- amorphous B₀.₅₄Hf₀.₄Ge₀.₀₆O₁.₇₃: ML-r²SCAN (remark: a learned potential made the glass) total dielectric constant (electronic + ionic) 9.2